Machine-learning estimates for real and hypothetical materials (not simulated directly).

a C1 Nb3 V2(111) slab [P4132, #213] was studied in ML-DFT (r2SCAN), where its surface energy equals 2.6 J m-2.
The (001) surface of Sn5PoTe4 [I4/m] was studied in ML-r2SCAN+rVV10, where its surface energy equals 0.3 J m-2.
The (010) surface of Rb3Au2Br [Pmn21] was studied in ML-r2SCAN+rVV10, where its surface energy equals 0.2 J m-2.
a Co1 Si2 Y1(001) slab [Cmcm, #63] was studied in ML-DFT (r2SCAN), where its surface energy equals 1.6 J m-2.
Within ML-DFT (PBEsol), the (001) surface of YCo2Sb2 [P4/nmm] is found to have a surface energy of 1.1 J m-2.
a Ca1 Mn1 O1 Se1(100) slab [Pca21, #29] was studied in ML-r2SCAN+rVV10, where its surface energy equals 0.8 J m-2.
Within ML-DFT (r2SCAN), a Fe7 Nb2(10-10) slab [P-3m1, #164] is found to have a surface energy of 2.6 J m-2.
The (100) surface of Zn7CuNi8Pd7 [P4/mmm] was studied in ML-DFT (PBEsol), where its surface energy equals 1.9 J m-2.
Within ML-DFT (r2SCAN), the (310) surface of La2ZnPd4 [P-43m] is found to have a surface energy of 1.0 J m-2.
Within ML-r2SCAN+rVV10, a B2 F4 O1(110) slab [C2/c, #15] is found to have a surface energy of 0.2 J m-2.
Within ML-DFT (r2SCAN), an As8 Fe1 Ge3 Hg4 O16(11-1) slab [C2, #5] is found to have a surface energy of 0.3 J m-2.
Within ML-DFT (LDA), a Hf4 Hg1 Mg2 N2 Si1(001) slab [C2/m, #12] is found to have a surface energy of 1.2 J m-2.
a Ga12 Mg8 O27(12-32) slab [R3m, #160] was studied in ML-DFT (r2SCAN), where its surface energy equals 1.5 J m-2.
a B3 Ru1 Ti1(0001) slab [R-3m, #166] was studied in ML-DFT (r2SCAN), where its surface energy equals 2.1 J m-2.
Within ML-r2SCAN+rVV10, a Ga3 In1 Sb4(310) slab [I-42m, #121] is found to have a surface energy of 0.7 J m-2.
a Ca1 K1 O6 Sc1 W1(102) slab [P4/nmm, #129] was studied in ML-DFT (r2SCAN), where its surface energy equals 1.0 J m-2.